Estimates, from a fitted model

For each compound: ML-estimated energy of formation [eV per atom]; ML-estimated volume per atom [Å³ per atom]; ML-estimated melting point T_m [kelvin]
YH$_{3}$Cl$_{3}$N (P$\bar{1}$) | -1.47 17.06 654
RbPtCl$_{3}$ | -1.25 27.7 702
NbCu2 | -0.03 13.66 1419
Sr3N | -0.51 36.8 1038
GePt2 | -0.39 16.12 1487
Fe2NiAs | -0.18 12.29 1240
CdH2S2 | -0.39 18.09 694
BaNi$_{13}$ | -0.04 12.64 1566
TlPt$_{2}$Br$_{5}$ | -0.52 28.3 676
Rb2HfCl6 | -2.30 29.1 1057
HoPt3S4 | -0.94 18.53 1669
In$_{2.96}$Nb$_{0.04}$Fe$_{5}$O$_{12}$ | -1.78 11.45 1775
CeZr$_{2}$O$_{6}$ | -3.73 12.50 2305
Ba$_{2.23}$Sn$_{0.77}$O$_{4}$ | -2.75 17.42 1994
LuCo$_{5}$ | -0.18 13.61 1685
Tl4Zn3Ga6O18 | -1.70 11.90 1588